# Approximate values from a learned model

When Cs₄Hf₃Se₁₄ [C2/c] (temperature: 300) is calculated with ML-r2SCAN+rVV10, the mean lattice thermal conductivity with one isotope of each element at 300 K by the Boltzmann equation in r2SCAN is 0.57 W/(m K).
When Lu₂V₇Sn₂O₂₃ [P2₁/m] (temperature: 300) is calculated with ML-r2SCAN, the mean lattice thermal conductivity with one isotope of each element at 300 K by the Boltzmann equation in r2SCAN is 2.15 W/(m K).
When Ca₆Mg₉Bi₅N₅O₁₅ [Cm] (temperature: 300) is calculated with ML-r2SCAN, the mean lattice thermal conductivity with one isotope of each element at 300 K by the Boltzmann equation in r2SCAN is 4.3 W/(m K).
When HgAl₂P₂ [P6₃/mmc] (calculated at 300 K) is calculated with ML-r2SCAN, the isotopically pure lattice thermal conductivity is 9.5 W/(m K).
We ran ML-r2SCAN on perovskite calcium hafnium sulfide (calculated at 300 K) and found that its isotopically pure lattice thermal conductivity is 2.47 W/(m K).
We ran ML-r2SCAN on TiPt₂O₆ [P3̄1m] (calculated at 300 K) and found that its isotopically pure lattice thermal conductivity is 20.6 W/(m K).
We ran ML-r2SCAN on Mg₂H₃Cl [P3̄m1] (calculated at 300 K) and found that its isotopically pure lattice thermal conductivity is 4.8 W/(m K).
When BaCaMgP₂ [Cmc2₁] (calculated at 300 K) is calculated with ML-r2SCAN+rVV10, the isotopically pure lattice thermal conductivity is 3.05 W/(m K).